Output of a DFT surrogate:

With ML-r2SCAN+D4, we obtain for the (0001) face of Li9V8W5Se18 (space group P312, trigonal) an ionization potential of 2.82 eV.
Calculations on the (1 3 0) face of TlBa2BiO6 (space group P2_1/c, monoclinic) with ML-r2SCAN meta-GGA yield an ionization potential of 5.74 eV.
With ML-r2SCAN meta-GGA, we obtain for the (1 0 1) face of NaBiW2O8 (space group P-1, triclinic) an ionization potential of 7.00 eV.
With ML-r2SCAN+rVV10, we obtain for the (3 1 -1) face of Cs2LuYTe4 (space group P2/m, monoclinic) an ionization potential of 4.39 eV.
With ML-r2SCAN meta-GGA, we obtain for the (1 1 4) face of LaBiV2O8 (space group I-4m2, tetragonal) an ionization potential of 7.09 eV.
Calculations on the (0 1 -2) face of CuV13Mo14O77 (space group P1, triclinic) with ML-r2SCAN meta-GGA yield an ionization potential of 8.08 eV.
With ML-r2SCAN+rVV10, we obtain for the (1 1 0) face of half-Heusler ZrRhSb an ionization potential of 4.15 eV.
Calculations on the (1 0 0) face of CsNbSi2O7 (space group P4bm, tetragonal) with ML-r2SCAN meta-GGA yield an ionization potential of 5.96 eV.
Calculations on the (0 0 1) face of scheelite ThGeO4 with ML-r2SCAN+rVV10 yield an ionization potential of 7.09 eV.
Calculations on the (1 0 0) face of AlIn4BiSbRhSe12 (space group P-1, triclinic) with ML-r2SCAN+rVV10 yield an ionization potential of 5.52 eV.
Calculations on the (1 0 -4) face of La2HfMnO6 (space group P2_1/c, monoclinic) with ML-r2SCAN meta-GGA yield an ionization potential of 4.27 eV.
With ML-r2SCAN meta-GGA, we obtain for the (3 0 -1) face of LaBi3O6 (space group P2_1/m, monoclinic) an ionization potential of 5.05 eV.
With ML-r2SCAN+rVV10, we obtain for the (2 0 1) face of Rb3Pa2UAs6 (space group C2/m, monoclinic) an ionization potential of 3.41 eV.
Calculations on the (0 1 0) face of Cd5Ga2As2S5 (space group Imm2, orthorhombic) with ML-r2SCAN+rVV10 yield an ionization potential of 5.62 eV.
Calculations on the (1 1 0) face of Cr2SeO6 (space group P4_2/mnm, tetragonal) with ML-r2SCAN meta-GGA yield an ionization potential of 6.73 eV.
With ML-r2SCAN+U, we obtain for the (2 1 -1) face of Ac2AlGaO6 (space group P2_1/c, monoclinic) an ionization potential of 6.24 eV.
With ML-r2SCAN meta-GGA, we obtain for the (10-14) face of Ni4V2O9 (space group P-3c1, trigonal) an ionization potential of 6.03 eV.
With ML-r2SCAN meta-GGA, we obtain for the (10-12) face of BaSr2O3 (space group P-3m1, trigonal) an ionization potential of 3.60 eV.
With ML-r2SCAN meta-GGA, we obtain for the (1 0 0) face of La2YRhO6 (space group I4/m, tetragonal) an ionization potential of 4.23 eV.
Calculations on the (21-30) face of TlAsO3 (space group P-62m, hexagonal) with ML-r2SCAN meta-GGA yield an ionization potential of 6.29 eV.
With ML-r2SCAN meta-GGA, we obtain for the (0001) face of CsK2YNb2O8 (space group P-3m1, trigonal) an ionization potential of 6.33 eV.
With ML-r2SCAN meta-GGA, we obtain for the (42-1) surface of HoTaO4 (space group C2/c) (remark: 4f levels left out) an ionization potential of 7.07 eV.
Calculations on the (0001) surface of TlOF (space group R-3m) with ML-r2SCAN+rVV10 yield an ionization potential of 8.32 eV.
Calculations on the (0 1 0) face of ZnZrN2 (space group Pna2_1, orthorhombic) with ML-r2SCAN+rVV10 yield an ionization potential of 4.43 eV.
With ML-r2SCAN+rVV10, we obtain for the (0 0 1) face of CsLiO (space group P4/nmm, tetragonal) an ionization potential of 1.69 eV.
With ML-r2SCAN meta-GGA, we obtain for the (0 1 0) face of Rb2Zn3Cd13Sn2S16O4 (space group P-1, triclinic) an ionization potential of 4.98 eV.
Calculations on the (01-12) surface of La3TeI7 (space group P3m1) with ML-r2SCAN meta-GGA yield an ionization potential of 6.16 eV.
With ML-r2SCAN meta-GGA, we obtain for the (0001) face of NaNb3W2O14 (space group R32, rhombohedral) an ionization potential of 8.19 eV.
With ML-r2SCAN+rVV10, we obtain for the (0001) surface of CdI2 (space group P-3m1) an ionization potential of 6.61 eV.
With ML-r2SCAN+U, we obtain for the (100) surface of Ba7Mn4O15 (space group P21/c) an ionization potential of 3.36 eV.
With ML-r2SCAN+rVV10, we obtain for the (0 1 0) face of Cs6Rb9Sb5Se20 (space group Cc, monoclinic) an ionization potential of 3.99 eV.
Calculations on the (10-14) surface of MnSO3 (space group R-3c) with ML-r2SCAN+U yield an ionization potential of 6.27 eV.